Machine-learning estimates, not calculations

ML-estimated r2SCAN+rVV10 gives the orthorhombic Zr₃AlN (001)/rhombohedral IGZO (112̄0) interface (remark: this method failed a lab check: work of separation) an interfacial work of separation of 3.12 J m⁻².